Task: estimate the ML-r²SCAN shifted to the HSE06 gap result for BeZrMoO6 (C2/c).
Answer: ideal PCE at 0.5 μm absorber thickness (direct transitions only) 0.4 %

Q: What does ML-r²SCAN shifted to the HSE06 gap give for the thorium hafnium oxide ThHf2O6 (C2/c)?
A: The ideal PCE at 0.5 μm absorber thickness (direct transitions only) is 0.0 %.

Q: What does ML-r²SCAN shifted to the HSE06 gap give for YZr6TaTeN10 (Cm)?
A: The ideal PCE at 0.5 μm absorber thickness (direct transitions only) is 17.1 %.

Task: estimate the ML-r²SCAN+rVV10 shifted to the HSE06 gap result for C9H6As2OS2 (P-1).
Answer: ideal PCE at 0.5 μm absorber thickness (direct transitions only) 4.5 %

Task: estimate the ML-r²SCAN shifted to the HSE06 gap result for Mn4P6N12Se (I-43m).
Answer: ideal PCE at 0.5 μm absorber thickness (direct transitions only) 0.0 %

Task: estimate the ML-r²SCAN shifted to the HSE06 gap result for LiVRhGa intermetallic (F-43m).
Answer: ideal PCE at 0.5 μm absorber thickness (direct transitions only) 20.8 %

Task: estimate the ML-r²SCAN+U shifted to the HSE06 gap result for NiSiF6 (nickel fluorosilicate) (R-3).
Answer: ideal PCE at 0.5 μm absorber thickness (direct transitions only) 0.0 %

Task: estimate the ML-r²SCAN+rVV10 shifted to the HSE06 gap result for Sr3In2P4 (C2/c).
Answer: ideal PCE at 0.5 μm absorber thickness (direct transitions only) 19.4 %

Task: estimate the ML-r²SCAN+rVV10 shifted to the HSE06 gap result for the francium iron selenide FrFeSe2 (Immm).
Answer: ideal PCE at 0.5 μm absorber thickness (direct transitions only) 13.5 %

Q: What does ML-r²SCAN shifted to the HSE06 gap give for Ca6Ge2Si (Immm)?
A: The ideal PCE at 0.5 μm absorber thickness (direct transitions only) is 18.0 %.

Task: estimate the ML-r²SCAN shifted to the HSE06 gap result for SbGa(CN)6 (P3112).
Answer: ideal PCE at 0.5 μm absorber thickness (direct transitions only) 0.0 %

Task: estimate the ML-r²SCAN shifted to the HSE06 gap result for the lanthanum lead gold oxide LaPbAuO5 (P21/c).
Answer: ideal PCE at 0.5 μm absorber thickness (direct transitions only) 4.9 %

Task: estimate the ML-r²SCAN shifted to the HSE06 gap result for the strontium tin titanium oxide SrSnTiO5 (I41/amd).
Answer: ideal PCE at 0.5 μm absorber thickness (direct transitions only) 0.1 %

Q: What does ML-r²SCAN+rVV10 shifted to the HSE06 gap give for Ca2TeSe (P-6m2)?
A: The ideal PCE at 0.5 μm absorber thickness (direct transitions only) is 2.5 %.

Task: estimate the ML-r²SCAN shifted to the HSE06 gap result for the thallium sodium neptunium fluoride TlNaNpF6 (P-31c).
Answer: ideal PCE at 0.5 μm absorber thickness (direct transitions only) 0.0 %

Q: What does ML-r²SCAN shifted to the HSE06 gap + SOC give for the cesium rubidium lead bromide CsRbPbBr4 (I4mm)?
A: The ideal PCE at 0.5 μm absorber thickness (direct transitions only) is 22.7 %.